Surrogate-model predictions

formula	method	remark	work of interfacial separation [J m-2]
Fm-3m Pd(110) on Pm-3m YbIn(111)	estimated r2SCAN+rVV10	-	3.7
Im-3m Li(111) on R-3m Al4C3(0001)	estimated r2SCAN+rVV10	this method failed a lab check: work of separation	1